Predictions of a model fitted to DFT for materials that may not exist (not simulated directly).

With ML-r2SCAN+rVV10, we obtain for AlSe3 (P1) an average lattice thermal conductivity κ_L at 300 K without isotope scattering (Boltzmann transport equation, r2SCAN) of 2.37 W m⁻¹ K⁻¹.

With ML-DFT-r2SCAN, we obtain for AgCaF6 (P312) (T = 300 K) an isotopically pure κ_ph of 2.02 W m⁻¹ K⁻¹.

With ML-DFT-r2SCAN, we obtain for Zn3Sb2P4 (Pna21) an average lattice thermal conductivity κ_L at 300 K without isotope scattering (Boltzmann transport equation, r2SCAN) of 9.0 W m⁻¹ K⁻¹.

With ML-DFT-r2SCAN, we obtain for Mg4Cd2SeS5 (P3m1) an average lattice thermal conductivity κ_L at 300 K without isotope scattering (Boltzmann transport equation, r2SCAN) of 9.8 W m⁻¹ K⁻¹.

Calculations on Mg2AlBrNF3 (Cc) with ML-r2SCAN+rVV10 yield an average lattice thermal conductivity κ_L at 300 K without isotope scattering (Boltzmann transport equation, r2SCAN) of 6.0 W m⁻¹ K⁻¹.

Calculations on SrLa(O2)2 (C2) (T = 300 K) with ML-DFT-r2SCAN yield an isotopically pure κ_ph of 4.0 W m⁻¹ K⁻¹.

With ML-r2SCAN+rVV10, we obtain for RbPrGeS4 (P21) (T = 300 K) an isotopically pure κ_ph of 0.94 W m⁻¹ K⁻¹.

Calculations on Ba2CoMoO6 (Fm-3m) (at 300 K) with ML-r2SCAN+U yield an isotopically pure κ_ph of 5.6 W m⁻¹ K⁻¹.

Calculations on CsNi3O8 (C2/m) (T = 300 K) with ML-r2SCAN+U yield an isotopically pure κ_ph of 4.8 W m⁻¹ K⁻¹.

With ML-r2SCAN+rVV10, we obtain for PbSnS2 (Pmn21) an average lattice thermal conductivity κ_L at 300 K without isotope scattering (Boltzmann transport equation, r2SCAN) of 1.59 W m⁻¹ K⁻¹.

With ML-r2SCAN+rVV10, we obtain for ZnAlSbS (R3m) (T = 300 K) an isotopically pure κ_ph of 8.4 W m⁻¹ K⁻¹.

With ML-DFT-r2SCAN, we obtain for Ba3Mn2Ni4O18 (C2/m) (T = 300 K) an isotopically pure κ_ph of 10.4 W m⁻¹ K⁻¹.

With ML-r2SCAN+U+rVV10, we obtain for FrMnI3 (R-3m) (T = 300 K) an isotopically pure κ_ph of 0.42 W m⁻¹ K⁻¹.

With ML-r2SCAN+rVV10, we obtain for Ag2CdGeTe4 (I-4) (at 300 K) an isotopically pure κ_ph of 0.79 W m⁻¹ K⁻¹.

Calculations on Sr5Bi2Te2S6 (Cc) with ML-DFT-r2SCAN yield an average lattice thermal conductivity κ_L at 300 K without isotope scattering (Boltzmann transport equation, r2SCAN) of 1.05 W m⁻¹ K⁻¹.

Calculations on Fe11O16 (C2221) (T = 300 K) with ML-r2SCAN+U yield an isotopically pure κ_ph of 5.5 W m⁻¹ K⁻¹.